Rough figures, taken from calculations and perturbed at random

formula	space group	system	method	remark	result
4H-SiC	-	S dopant on a C site next to a Ga dopant on a Si site	approximate HSE06	-	complex binding energy (Ga$_{Si}$ (q = -1) + S$_{C}$ (q = +2) -> (Ga$_{Si}$-S$_{C}$) (q = +1), > 0 is attractive) 1.2 eV
sphalerite (ZnS)	-	Al dopant on a Zn site next to an Al dopant on a Zn site	approximate HSE06	-	complex binding energy (neutral defects, > 0 is attractive) 0.44 eV
wurtzite AlN	P63mc	Sc on Al's site next to Si on Al's site	approximate HSE06	-	complex binding energy (Fermi level at the conduction band minimum, > 0 is attractive) 0.64 eV
HfSiO$_{4}$	I4$_{1}$/amd	Ti dopant on a Hf site next to Si on the Hf site	approximate HSE06	-	complex binding energy (Si$_{Hf}$ (q = -2) + Ti$_{Hf}$ (q = -1) -> (Si$_{Hf}$-Ti$_{Hf}$) (q = -3), > 0 is attractive) -0.51 eV
β-Si3N4	P63/m	P on Si's site next to Ti on Si's site	approximate HSE06	some electrons of P_Si–Ti_Si(-4) may be the host's own; P_Si–Ti_Si(-4) may not be converged; some electrons of P_Si(-3) may be the host's own	complex binding energy (P$_{Si}$ (q = -3) + Ti$_{Si}$ (q = -1) -> (P$_{Si}$-Ti$_{Si}$) (q = -4), > 0 is attractive) -1.17 eV
C-type Sc$_{2}$O$_{3}$	-	interstitial H next to a vacant O site	approximate HSE06	-	complex binding energy (Va$_{O}$ (q = +2) + H$_{i}$ (q = +1) -> (Va$_{O}$-H$_{i}$) (q = +3), > 0 is attractive) -0.77 eV
GaAs	-	S dopant on an As site next to a N dopant on an As site	approximate HSE06	-	complex binding energy (Fermi level in the middle of the gap, > 0 is attractive) 0.03 eV
GaN	-	Cd dopant on a Ga site next to a Cd dopant on a Ga site	approximate HSE06	-	complex binding energy (Fermi level in the middle of the gap, > 0 is attractive) -0.66 eV
zinc blende SiGe	-	interstitial H next to a vacant Si site, ordered alloy phase	approximate HSE06	-	complex binding energy (Va$_{Si}$ (q = 0) + H$_{i}$ (q = +1) -> (Va$_{Si}$-H$_{i}$) (q = +1), > 0 is attractive) 1.41 eV
HfZrO$_{4}$	Pc	N dopant on an O site next to an Al dopant on a Zr site, ordered alloy phase	approximate HSE06	-	complex binding energy (neutral defects, > 0 is attractive) 1.4 eV
diamond cubic Si	Fd-3m	B on Si's site next to C on Si's site	approximate HSE06	-	complex binding energy (B$_{Si}$ (q = -1) + C$_{Si}$ (q = 0) -> (B$_{Si}$-C$_{Si}$) (q = -1), > 0 is attractive) -0.68 eV
monoclinic ZrO$_{2}$	-	Ti dopant on a Zr site next to a N dopant on an O site	approximate HSE06	-	complex binding energy (neutral defects, > 0 is attractive) 0.58 eV
beta-Ga$_{2}$O$_{3}$	-	Si dopant on a Ga site next to a C dopant on an O site	approximate HSE06	-	complex binding energy (neutral defects, > 0 is attractive) 0.85 eV
sapphire (Al$_{2}$O$_{3}$)	-	Ge dopant on an Al site next to a C dopant on an O site	approximate HSE06	C_O–Ge_Al(+3) has rearranged away from the named sites	complex binding energy (C$_{O}$ (q = +2) + Ge$_{Al}$ (q = +1) -> (C$_{O}$-Ge$_{Al}$) (q = +3), > 0 is attractive) 0.37 eV
ZnO	-	S dopant on an O site next to a Li dopant on a Zn site	approximate HSE06	Li_Zn probably holds its hole too weakly here; the host may rearrange around S_O(+2)	complex binding energy (Li$_{Zn}$ (q = -1) + S$_{O}$ (q = +2) -> (Li$_{Zn}$-S$_{O}$) (q = +1), > 0 is attractive) 2.13 eV
wurtzite BeO	P63mc	Li on Be's site next to interstitial H	approximate HSE06	-	complex binding energy (Li$_{Be}$ (q = 0) + H$_{i}$ (q = +1) -> (Li$_{Be}$-H$_{i}$) (q = +1), > 0 is attractive) 0.41 eV
C	Fd-3m	Mg on C's site next to P on C's site	approximate HSE06	-	complex binding energy (Mg$_{C}$ (q = -1) + P$_{C}$ (q = +1) -> (Mg$_{C}$-P$_{C}$) (q = 0), > 0 is attractive) 1.64 eV
α-quartz SiO$_{2}$	-	C dopant on an O site next to an Al dopant on a Si site	approximate HSE06	-	complex binding energy (Al$_{Si}$ (q = -1) + C$_{O}$ (q = +2) -> (Al$_{Si}$-C$_{O}$) (q = +1), > 0 is attractive) 3.27 eV
monoclinic HfO2	P21/c	Ca on Hf's site next to Ti on Hf's site	approximate HSE06	the host may rearrange around Ca_Hf–Ti_Hf(+2); the host may rearrange around Ca_Hf(0)	complex binding energy (Fermi level at the host's own trapped hole's level, > 0 is attractive) 0.63 eV
CuAu-I ordered InGaAs2	P-4m2	Zn on Ga's site next to Zn on Ga's site, an ordered alloy	approximate HSE06	-	complex binding energy (neutral defects, > 0 is attractive) 0.35 eV
Ge	-	interstitial H next to a B substitutional	approximate HSE06	-	complex binding energy (B$_{Ge}$ (q = -1) + H$_{i}$ (q = +1) -> (B$_{Ge}$-H$_{i}$) (q = 0), > 0 is attractive) 0.99 eV
2H-MoS$_{2}$	P6$_{3}$/mmc	Nb dopant on a Mo site next to a F dopant on a S site	approximate HSE06	-	complex binding energy (F$_{S}$ (q = 0) + Nb$_{Mo}$ (q = -1) -> (F$_{S}$-Nb$_{Mo}$) (q = -1), > 0 is attractive) 0.47 eV
MgO	-	Sc dopant on a Mg site next to a B dopant on a Mg site	approximate HSE06	-	complex binding energy (B$_{Mg}$ (q = -1) + Sc$_{Mg}$ (q = 0) -> (B$_{Mg}$-Sc$_{Mg}$) (q = -1), > 0 is attractive) 1.17 eV
alpha-SnO	P4/nmm	oxygen divacancy	approximate HSE06	-	complex binding energy (Va$_{O}$ (q = 0) + Va$_{O}$ (q = 0) -> (Va$_{O}$-Va$_{O}$) (q = 0), > 0 is attractive) -0.01 eV